This document contains no calculations or measurements, only machine-learned estimates of what each named method would give. Some random noise has been added.

Going by surrogate r2SCAN, the relaxed work of separation for the TiAl(101)/Ti2N(101) (anti-rutile structure) boundary decorated with Ti at a coverage of 0.50 ML (remark: not checked against measurements) should be 3.76 J/m2.
The surrogate r2SCAN+rVV10 value of the work of separation after relaxation for Cd(0001) deposited over a sheet density of 4.9e14 N atoms per cm² on NiGe(111) (MnP structure) (remark: this method has passed no lab check, and failed one on pairs that react) is about 1.11 J/m².
Going by surrogate HSE06, the pair binding strength (energy by which the neutral pair lies below its separate neutral constituents) for Zn on the Si sublattice and N on the Si sublattice on neighbouring sites in SiGe should be 1.08 eV.
Surrogate r2SCAN puts the dopant segregation energy (positive if the dopant prefers the semiconductor interior to every interface site) for the Li/Si(001) interface with the P-on-Si substitution (remark: an idealized interface) at about -1.1 eV.
For the pair binding strength (energy by which the neutral pair lies below its separate neutral constituents) of the first-neighbour pair formed by a single C interstitial and the Sb_N substitutional defect in Si3N4, surrogate HSE06 yields 1.3 eV.
We report the surrogate r2SCAN interfacial dopant segregation energy for the Nb interstitial at the junction of Sn and Si(110) (remark: an idealized interface) as -1.4 eV.
Applied to the CaSi/Si(110) heterointerface hosting the Co interstitial (remark: an idealized interface), surrogate r2SCAN gives the segregation energy per atom (most stable interface position minus a position inside the semiconductor) as about -1.41 eV.
System: the W interstitial at the plane of contact between Sb (arsenic type) and Ge(110) (remark: an idealized interface); functional: surrogate r2SCAN; best-site segregation energy (interface minus semiconductor interior): about -1.5 eV.
The surrogate r2SCAN+rVV10 relaxed adhesion energy (work per area to split the interface, minimized over which surface keeps the impurity) for the W(110)-on-X1 oxyorthosilicate-type La2SiO5(-101) interface carrying B at an areal density of 11.7 nm^-2 (remark: this method failed a lab check: a work of adhesion's change between two substrates) is 1.1 J/m2.
The surrogate r2SCAN value of the work of separation (relaxed, with the impurity staying on whichever surface gives the lower energy) for CuAu(101) bonded to TaB(111) (CrB structure) with F at an areal density of 12.9 nm^-2 in between (remark: not checked against measurements) is 0.22 J/m2.
